ML estimates for possibly hypothetical materials:

Calculations on SrLaAgSe₂S [Cmcm] with ML-r2SCAN and r2SCAN+rVV10 yield an ε(0) of 15.2.

Calculations on a (102)-oriented surface of CoIn [P4/mmm] with ML-r2SCAN yield a work function φ of 4.33 eV.

With ML-r2SCAN, we obtain for the (013) surface of La2RuCN2 [Immm] a work function φ of 2.61 eV.

With ML-r2SCAN+rVV10, we obtain for a-Sn₁₉.₈Zn₁₀.₇In₇.₆O₆₁.₈ (remark: a learned potential made the glass) a Young's modulus of 117 GPa.

Calculations on aluminum containing dissolved tellurium at 800 kelvin with ML-r2SCAN yield a ΔG_seg (bulk → GB) of -1.07 eV.

Calculations on a (112̄0)-oriented surface of SrMg₆O(PO₄)₄ [R3̄m] with ML-r2SCAN yield an ionization potential of 5.43 eV.

With ML-r2SCAN+rVV10 with HSE06 band edges, we obtain for a Gd₃GaO₆(110) (Cmc2₁)/AlNbO₄(001) (C2/m) stack (remark: 4f levels left out) an Ev(film) - Ev(substrate) of 0.96 eV.

Calculations on a-GaSiS (atomic ratio Ga:Si:S = 9:45:46) with ML-r2SCAN+rVV10 (remark: a learned potential made the glass) yield a mass per unit volume of 2.47 g/cm^3.

With ML-HSE06 with spin–orbit coupling, we obtain for the AlP₁₋ₓSbₓ (x = 0.625)/CdSe₁₋ₓTeₓ (x = 0.125) heterojunction grown on AlAs₀.₁₂₅Sb₀.₈₇₅(001) (remark: this method failed a lab check) an Ec(second layer) - Ec(first layer) of -0.71 eV.

Calculations on a (110)-oriented surface of NaVP₂Se₆ [C2] with ML-r2SCAN+rVV10 yield a γ_surf of 0.30 J/m².

Calculations on Pd on In's site in CaIn2S4 [Fddd] with ML-HSE06 (remark: further charges may be stable) yield a trap level Et − Ev (-1/0) of 1.21 eV.

Calculations on neodymium orthoantimonate [C2/c] with ML-r2SCAN, quasi-harmonic to first order yield a direction-averaged linear expansion coefficient αL(300 K) computed with the r2SCAN functional of 8.1 ×10⁻⁶ K⁻¹.

With an ML model of a dielectric-dependent hybrid with spin–orbit coupling, we obtain for the PbGeO₃/K₀.₅Ag₀.₅Ta₀.₂₅Nb₀.₇₅O₃ heterojunction grown on LaAlO₃(001) (remark: this method failed a lab check) an Ec(second layer) - Ec(first layer) of 1.23 eV.

Calculations on the InₓAl₁₋ₓSb (x = 0.3125)/InP heterojunction grown on GaSb(001) with ML-HSE06 with spin–orbit coupling (remark: this method failed a lab check) yield an Ec(second layer) - Ec(first layer) of -0.95 eV.

With ML-r2SCAN, we obtain for KSr3SbO6 [R-3c] a K0 of 91 GPa.

Calculations on the interface between ZrN and Si(110) with ML-r2SCAN with HSE06 band edges (remark: this method failed a lab check) yield an n-type SBH of 0.47 eV.

Calculations on Zr5Te5Se6S4 [Pm] with ML-PBEsol yield a bulk resistivity at room temperature of 63 μΩ cm.

With ML-r2SCAN, we obtain for a (114)-oriented surface of lithium monoarsenide [I4₁/amd] a work function φ of 3.93 eV.

With an ML model of the study of adsorption in HSE06+D4 (starting from r2SCAN's structures), we obtain for a (301)-oriented surface of Nb₄Rh₅ [I4/mmm] an adsorption energy ΔE_H calculated with HSE06+D4 of -1.11 eV.

With ML-BEEF-vdW, on RPBE's structures, we obtain for a (0001)-oriented surface of Ca₂Ni₃P [R3̄m] a BEEF-vdW hydrogen adsorption energy E_ads of -0.65 eV.

With ML-HSE06, we obtain for a (001)-oriented surface of Sc₂Se₂S [C2/m] (from the bulk band edges) an ionization potential of 5.97 eV.

Calculations on a-SnGaTe (atomic ratio Sn:Ga:Te = 9:4:87) with ML-r2SCAN+D3 (remark: a learned potential made the glass) yield an estimated band gap Eg excluding band-tail states of 0.85 eV.

With ML-r2SCAN+rVV10, we obtain for the TiTe₅ homobilayer (remark: this method failed a lab check) a work of separation of 0.291 J/m².

With ML-PBEsol, we obtain for a (101)-oriented surface of NbMoB [Cmcm] a work function φ of 4.59 eV.

Calculations on the point defect V_Al[0] in DyFe₂Al [P3̄m1] (under aluminum-rich conditions) with ML-r2SCAN yield a defect formation enthalpy ΔHf of 2.57 eV.

Calculations on the point defect N_O in LiPrO₂ [P2₁/c] with ML-HSE06 (remark: further charges may be stable; 4f levels left out) yield a trap level Et − Ev (0/+1) of 1.37 eV.

Calculations on the point defect V_Ge[0] in Y₃Al₂Ge₄ [C2/m] (under germanium-rich conditions) with ML-r2SCAN yield a defect formation enthalpy ΔHf of 0.77 eV.

Calculations on K2LiVO4 [P21] with ML-r2SCAN yield an ε∞ of 2.69.

Calculations on a dilute Sb solute in W [Im-3m] with ML-r2SCAN yield an enthalpy of dissolution of the solute from its elemental form of 2.21 eV.

With ML-HSE06, we obtain for Mg3CdS4 [I4/mmm] an estimated energy band gap of 1.94 eV.

With ML-r2SCAN, we obtain for aluminum containing dissolved lithium at 800 kelvin a ΔG_seg (bulk → GB) of -0.21 eV.

With ML-r2SCAN+rVV10 with HSE06 band edges, we obtain for the point defect Te_Ge in germanium ditelluride [Amm2] (remark: further charges may be stable) a trap level Et − Ev (0/+1) of 0.28 eV.